# Neural-network predictions for materials that may not exist

ML-r²SCAN predicts that LiCd₂TePd₂Pt₃ [Cmmm] has a ħω_p of 4.34 eV.